ML-r²SCAN predicts that Cs2CaV4O12 (P4, No. 75) has an electron effective mass of 8.3 m0.

ML-r2SCAN+rVV10 predicts that a NiAl (110) coating on Sr-ended SrSnO3 (010) (remark: this method failed a lab check) has a work of interfacial separation per unit area of 1.01 J/m².

ML-r2SCAN+rVV10 gives a film of NaBr (100) on cubic GaN (100) (remark: this method failed a lab check) an interface separation energy of 0.88 J/m².

ML-r2SCAN+rVV10 on a learned potential's paths predicts that Sn migration by the vacancy mechanism in PbSn3Br8 (R-3m) (charge: 1, path: the easiest) has a migration barrier Em of 1.00 eV.

ML-HSE06 gives RbNaRh2F8 (P4/mmm, No. 123) a high-frequency dielectric constant of 2.55.

ML-r2SCAN+rVV10 predicts that a film of MoP (0001) on CaO2 (001) (remark: this method failed a lab check) has an interface separation energy of 6.05 J/m².

ML-r²SCAN gives K2AsO3F (I4mm, No. 107) a hole effective mass mh* of 3.9 m0.

ML-HSE06 with spin–orbit coupling gives Ga0.375In0.625As/AlP0.375As0.625, pseudomorphic on GaP(001) (remark: this method failed a lab check) a conduction-band edge of AlAs0.625P0.375 above that of In0.625Ga0.375As of 0.18 eV.

ML-r2SCAN+rVV10 with HSE06 band edges gives a Pd (001) coating on ScPO4 (100) an n-type Schottky barrier of 2.61 eV.

an ML model of a dielectric-dependent hybrid with spin–orbit coupling predicts that Y0.5Bi0.5Al0.25In0.75O3/Ba0.5Ca0.5Zr0.25Hf0.75O3, pseudomorphic on BaZrO3(001) (remark: this method failed a lab check) has a valence-band edge of Y0.5Bi0.5Al0.25In0.75O3 above that of Ba0.5Ca0.5Zr0.25Hf0.75O3 of 1.11 eV.

ML-r2SCAN+rVV10 predicts that ML WSe2 contacted by NiTe2 has an unrelaxed W_sep of 0.30 J/m².

ML-r2SCAN+rVV10 predicts that BaSrCdSbP (Cmc2_1, No. 36) (temperature: 300 K) has an isotopically pure lattice thermal conductivity of 1.71 W/(m K).

ML-r2SCAN+rVV10 predicts that amorphous As29Sn8In63 (remark: a learned potential made the glass) has an elastic modulus of 44.3 GPa.

ML-r²SCAN gives CsRb7Ba4Cd4Bi8 (P2_1/m, No. 11) a bulk elastic modulus of 16.8 GPa.

an ML model of the study of adsorption in HSE06 (starting from r2SCAN's structures) predicts that the (01-12) surface of Al2Hf3N4 (P-3m1) has a H2O adsorption energy (HSE06) of -0.92 eV.

ML-HSE06 predicts that a (0 1 0)-oriented C4H7AsO2S2 surface (Fdd2, No. 43) (from the bulk band edges) has an ionization potential of 6.15 eV.